Task: estimate the ML-r2SCAN meta-GGA result for LaPt2Au10 in Fmmm.
Answer: estimated bandgap 0.00 eV